ML estimates for real and hypothetical materials (not simulated directly).

Ti3Pt5 on Si(111)
functional: ML-r2SCAN with HSE06 band edges
remark: this method failed a lab check
barrier height Φ_Bn: 0.61 eV

PdAs2/InAlP2(001) contact
functional: ML-r2SCAN with HSE06 band edges
remark: this method failed a lab check
barrier height Φ_Bn: 1.32 eV

ZrB2/β-Ga2O3(100) contact
functional: ML-r2SCAN with HSE06 band edges
remark: this method failed a lab check
barrier height Φ_Bn: 0.24 eV

ZrC/3C-SiC(110) contact
functional: ML-r2SCAN with HSE06 band edges
remark: this method failed a lab check
barrier height Φ_Bn: 0.47 eV

PdSn/AlSb(001) contact
functional: ML-r2SCAN with HSE06 band edges
remark: this method failed a lab check
barrier height Φ_Bn: 0.94 eV

PdCu3 on Ge(111)
functional: ML-r2SCAN with HSE06 band edges
remark: this method failed a lab check
barrier height Φ_Bn: 0.64 eV

YH2/3C-SiC(001) contact
functional: ML-r2SCAN with HSE06 band edges
remark: this method failed a lab check
barrier height Φ_Bn: 0.43 eV

ScAs/H-terminated diamond(110) contact
functional: ML-r2SCAN with HSE06 band edges
remark: this method failed a lab check
barrier height Φ_Bn: 4.52 eV